Estimates for ideal, clean interfaces

formula, theory, remark, work of separation [J/m²]
P21/c Co2Al9(001) on P-3m1 PtS2(0001), ML-estimated r²SCAN+rVV10, this method failed a lab check: work of separation, 1.23
film of R-3m Sb2Te2Se(0001) on Pnma MgB4(100), ML-estimated r²SCAN+rVV10, -, 0.47
film of Fm-3m VH2(110) on P63/mmc Ti2AlN(0001), ML-estimated r²SCAN+rVV10, -, 3.92
Fm-3m Co2MnSi(111) on I41/amd ZrSiO4(100), ML-estimated r²SCAN+rVV10, this method failed a lab check: work of separation, 1.35